Pnma MoO3(100) on Fm-3m MgS(100) by ML-r2SCAN+rVV10 with HSE06 band edges → valence-band edge of MoO$_3$ above that of MgS -2.45 eV
P21/m HfSe3(001) on P4/mmm K2PdCl4(001) by ML-r2SCAN+rVV10 with HSE06 band edges → valence-band edge of HfSe$_3$ above that of K$_2$PdCl$_4$ 0.17 eV
indium antimonide (110) (F-43m)/Ba$_2$ZnAs$_2$(110) (Ibam) junction by ML-r2SCAN+rVV10 with HSE06 band edges → valence-band edge of InSb above that of Ba$_2$ZnAs$_2$ -0.10 eV
Ga$_2$AsP(001) (P-4m2) [zincblende (100)]/antimony trisulfide (100) (Pnma) junction by ML-r2SCAN+rVV10 with HSE06 band edges → valence-band edge of Ga$_2$AsP above that of Sb$_2$S$_3$ 1.13 eV